Estimates for ideal, clean interfaces

ML-r²SCAN+rVV10 run on Ag (111)/Hf3Si2 (110) interface finished: work of separation per unit area = 2.94 J m⁻²
ML-r²SCAN+rVV10 run on FeAl6 (001)/CaZnF4 (112) interface (remark: this method failed a lab check: work of separation) finished: work of separation per unit area = 1.23 J m⁻²